Li4AlRh3O8 (R-3m), (01-15) surface
functional: ML-r²SCAN
E$_{surf}$: 1.51 J/m²

BeCd$_3$Se$_4$ (1 0 0) (No. 215)
functional: ML-r²SCAN
E$_{surf}$: 0.52 J/m²

SbHf$_2$Ga$_3$ (0 1 1) (No. 38)
functional: ML-r²SCAN
E$_{surf}$: 1.15 J/m²

Y3TaN4 (Cmmm), (010) surface
functional: ML-r²SCAN
E$_{surf}$: 1.20 J/m²